Surrogate-model predictions for real and hypothetical materials (not first-principles results).

ML-r2SCAN+rVV10 predicts that Fm-3m CaS(100) on F-43m ScNiBi(110) (remark: this method failed a lab check) has a work of interfacial separation of 0.8 J/m².

ML-r2SCAN+rVV10 gives P63/mmc GaSe(0001) on Pmc21 AlGaN2(010) [wurtzite (10-10)] (remark: this method failed a lab check) a work of interfacial separation of 0.4 J/m².

ML-r2SCAN+rVV10 predicts that YB2(10-11) with a NdTe(100) overlayer (remark: this method failed a lab check) has a work of interfacial separation of 1.3 J/m².

ML-r2SCAN+rVV10 gives P-4m2 HgCdTe2(100) [zincblende (110)] on I41/amd TiO2(101) (remark: this method failed a lab check) a work of interfacial separation of 0.3 J/m².

ML-r2SCAN+rVV10 gives CaMoO4(001) with a TlBr(110) overlayer (remark: this method failed a lab check) a work of interfacial separation of 0.4 J/m².

ML-r2SCAN+rVV10 gives Im-3m Mo(110) on P-3m1 CaZn2P2(10-11) (remark: this method failed a lab check) a work of interfacial separation of 2.0 J/m².

ML-r2SCAN+rVV10 predicts that Fm-3m KI(100) on Fd-3m Ge(110), fit 2 (remark: this method failed a lab check) has a work of interfacial separation of 0.2 J/m².

ML-r2SCAN+rVV10 predicts that ScN(100) with an YbPd(111) overlayer (remark: this method failed a lab check) has a work of interfacial separation of 1.8 J/m².

ML-r2SCAN+rVV10 gives BaSe(100) with a MgTiO3(01-12) overlayer (remark: this method failed a lab check) a work of interfacial separation of 0.7 J/m².

ML-r2SCAN+rVV10 predicts that InGaO3(11-20) with a RuB2(001) overlayer (remark: this method failed a lab check) has a work of interfacial separation of 2.1 J/m².

ML-r2SCAN+rVV10 predicts that Te4O9(0001) with a Bi(0001) overlayer (remark: this method failed a lab check) has a work of interfacial separation of 0.3 J/m².

ML-r2SCAN+rVV10 gives Pnma PbBr2(100) on I-42d AgInTe2(001) (remark: this method failed a lab check) a work of interfacial separation of 0.4 J/m².

ML-r2SCAN+rVV10 predicts that P(010) with a t-HfO2(001) overlayer (remark: this method failed a lab check) has a work of interfacial separation of 0.4 J/m².

ML-r2SCAN+rVV10 predicts that GeAsSe(001) with a Ni3Se2(10-11) overlayer (remark: this method failed a lab check) has a work of interfacial separation of 0.4 J/m².

ML-r2SCAN+rVV10 gives CuGaSe2(101) with an Y2C3(110) overlayer (remark: this method failed a lab check) a work of interfacial separation of 1.9 J/m².

ML-r2SCAN+rVV10 predicts that ErAs(100) with a LiPb(10-11) overlayer (remark: this method failed a lab check) has a work of interfacial separation of 0.9 J/m².

ML-r2SCAN+rVV10 predicts that RbF(100) with an YSe(100) overlayer (remark: this method failed a lab check) has a work of interfacial separation of 0.4 J/m².

ML-r2SCAN+rVV10 predicts that SnS(100) with an Ag3Sn(100) overlayer (remark: this method failed a lab check) has a work of interfacial separation of 0.6 J/m².

ML-r2SCAN+rVV10 predicts that TbVO4(100) with a hexagonal NbN(10-11) overlayer (remark: this method failed a lab check) has a work of interfacial separation of 2.3 J/m².

ML-r2SCAN+rVV10 gives Fm-3m Rb2Te(110) on I4/mmm CaO2(001) (remark: this method failed a lab check) a work of interfacial separation of 0.4 J/m².

ML-r2SCAN+rVV10 gives WSe2(0001) with a CaF2(110) overlayer (remark: this method failed a lab check) a work of interfacial separation of 0.3 J/m².

ML-r2SCAN+rVV10 predicts that Fm-3m Al(111) on I-42m Cu2ZnGeSe4(101) (remark: this method failed a lab check) has a work of interfacial separation of 1.1 J/m².

ML-r2SCAN+rVV10 gives CaS(100) with a Cu(110) overlayer (remark: this method failed a lab check) a work of interfacial separation of 1.1 J/m².

ML-r2SCAN+rVV10 gives hexagonal CdS(10-10) with a ScSi(010) overlayer (remark: this method failed a lab check) a work of interfacial separation of 1.2 J/m².

ML-r2SCAN+rVV10 predicts that HgCdTe2(100) [zincblende (110)] with an YGe(001) overlayer (remark: this method failed a lab check) has a work of interfacial separation of 1.1 J/m².

ML-r2SCAN+rVV10 gives I4/mmm WSi2(110) on P63/mcm Hf5Al3N(0001), fit 3 (remark: this method failed a lab check) a work of interfacial separation of 4.0 J/m².

ML-r2SCAN+rVV10 gives Fm-3m ScAs(100) on F-43m AlAs(110) (remark: this method failed a lab check) a work of interfacial separation of 0.7 J/m².

ML-r2SCAN+rVV10 predicts that Ba5Ta4O15(0001) with a LiOH(001) overlayer (remark: this method failed a lab check) has a work of interfacial separation of 0.6 J/m².

ML-r2SCAN+rVV10 gives R-3m Ba3As2O8(0001) on P63/mmc InGaO3(10-12) (remark: this method failed a lab check) a work of interfacial separation of 0.5 J/m².

ML-r2SCAN+rVV10 predicts that Ccce AuSn4(010) on Fm-3m Cu(111), fit 4 (remark: this method failed a lab check) has a work of interfacial separation of 1.9 J/m².

ML-r2SCAN+rVV10 predicts that YbPd(111) with a hexagonal CdS(10-10) overlayer (remark: this method failed a lab check) has a work of interfacial separation of 1.8 J/m².

ML-r2SCAN+rVV10 predicts that MgF2(101) with a KCl(100) overlayer (remark: this method failed a lab check) has a work of interfacial separation of 0.3 J/m².